Output of a DFT surrogate for known or invented materials (not calculations)

[ML-r2SCAN with HSE06 band edges] Ta2AlC on Ge(111) (remark: this method failed a lab check): barrier height Φ_Bn = 0.48 eV
[ML-r²SCAN] cubic V4Si (P213): room-temperature resistivity = 145 μΩ cm
[ML-r²SCAN] tetragonal BaZn(O2)2 (I-42d): modulus of elasticity in shear = 23.6 GPa
[ML-HSE] cubic LiSrLaSbO6 (F-43m): estimated band gap E_g = 0.00 eV